orthorhombic LuMnN2 (#62); ML-DFT (r2SCAN); σ_abs/V for a small spherical nanoparticle in water at λ = 700–1350 nm 7.3 μm²/μm³